Surrogate-model predictions for known or invented materials (not first-principles results):

With ML-HSE06+SOC, we obtain for the Al0.0625Ga0.9375As0.5625Sb0.4375/InP0.6875As0.3125 interface, strained to Si0.955Ge0.045 (110) (remark: this method failed a lab check) an Ev(Al0.0625Ga0.9375As0.5625Sb0.4375) - Ev(InAs0.3125P0.6875) of 0.58 eV.
Calculations on the SrGe0.25Sn0.75O3/Ba0.5Sr0.5Hf0.25Ti0.75O3 interface, strained to AgNbO3 (001) with an ML model of a dielectric-dependent hybrid+SOC (remark: this method failed a lab check) yield an Ev(SrSn0.75Ge0.25O3) - Ev(Ba0.5Sr0.5Hf0.25Ti0.75O3) of -0.61 eV.
With ML-r2SCAN meta-GGA, we obtain for amorphous Ir90Si10 oxide (remark: a learned potential made the glass) an εs of 13.0.
Calculations on orthorhombic ordered NaTa0.5Nb0.5O2 (space group Pmma) with ML-r2SCAN meta-GGA yield an average lattice thermal conductivity κL at room temperature without isotope scattering (Boltzmann transport equation, r2SCAN) of 26.9 W m-1 K-1.
With ML-r2SCAN meta-GGA, we obtain for the (11-23) surface of FeCoPd24Au6 (space group R3) a work function of 5.10 eV.
With ML-r2SCAN meta-GGA, we obtain for Mg2IrO4 (space group Pbca) an estimated E_gap of 0.14 eV.
With ML-r2SCAN+rVV10, we obtain for monoclinic Sc2SeS2 (space group C2/c) an estimated E_gap of 1.50 eV.
Calculations on single-layer ZrSe3/NiSi2(110) with ML-r2SCAN+rVV10 with HSE06 band edges (remark: this method failed a lab check) yield an n-type Schottky barrier height of 0.36 eV.
Calculations on C11H11Br2NO5 (space group P-1) with ML-r2SCAN meta-GGA yield a CBM effective mass of 8.6 m_0.
With ML-r2SCAN meta-GGA, we obtain for a-Si0.86Ta0.14O1.36N0.48 (remark: a learned potential made the glass) a formation energy per atom (ΔEf) of -2.32 eV/atom.
With ML-HSE06+SOC, we obtain for the In0.6875Ga0.3125As0.1875Sb0.8125/InAs interface, strained to InAs (001) (remark: this method failed a lab check) an Ev(In0.6875Ga0.3125As0.1875Sb0.8125) - Ev(InAs) of 0.71 eV.
With an ML model of a dielectric-dependent hybrid+SOC, we obtain for the β-Al0.25In0.5Ga1.25O3/β-Ga0.75Al1.25O3 interface, strained to β-Ga2O3 (010) (remark: this method failed a lab check) an Ec(β-Al1.25Ga0.75O3) - Ec(β-Al0.25In0.5Ga1.25O3) of 1.60 eV.